compound; space group; functional; elastic constant C33 [GPa]
Rb₆Li₃V₃Te₄Se₈; No. 4; ML-r2SCAN+rVV10; 29